Estimates, from a fitted model

Columns: ML-estimated enthalpy of formation ΔH_f [eV/at.]; ML-estimated Debye temperature [kelvins]; ML-estimated room-temperature thermal conductivity [W/(m K)]
Cs2TeCl4 is -1.57 130 0.425
MgMnFe2 is 0.05 370 10.1
Pt2GaFe is -0.49 260 21.9
Rb8GeS6 is -1.26 170 0.72
InO3Rh is -1.42 430 8.0
PC3F6 is -1.56 170 2.05
SbTbSe3 (Cmcm) is -1.17 200 0.78
NiNa3 is 0.13 190 56
NbAl0.9Cu1.1 is -0.30 430 16.6
sodium orthophosphate (Pmn21) is -2.52 470 2.64
nickel(IV) oxide is -0.77 470 61
Fe3Sc3K2As2O15 is -2.39 460 3.66
Mg1.94Zn0.06SiO4 is -3.19 770 6.7
CsCa0.96Fe0.04Br3 is -2.25 150 0.69
Hf0.7Nb0.3C0.94 (Fm-3m) is -1.02 590 27.5
Ag9As2N3O14 is -0.43 180 0.65
Y0.8Tb0.2NbSi is -0.69 350 9.0
Cs3SrAl4Cl3O19 is -1.77 310 1.32
FeAs2Se4 is -0.23 190 2.25
CeCa2O4 is -3.50 470 3.78
Na0.9Ag0.1Br (Fm-3m) is -1.71 200 0.97
Nd2SrO4 is -3.53 380 1.92
As4Pb is -0.02 200 5.4
Au1.96La0.04Pb0.951 is -0.06 140 16.5
HPbBr3 is -0.77 120 0.385
bromine(I) chloride is -0.12 130 1.24
Ba0.8K0.2O2 is -1.99 290 1.25
PtNa2Cl6 is -1.29 180 1.19
SrP0.17As0.83O5.5H4 is -1.73 380 1.27
IrHf is -0.98 230 41.5
MnV2 (P63/mmc) is -0.14 490 26.6
Os2Se3 is -0.30 260 5.9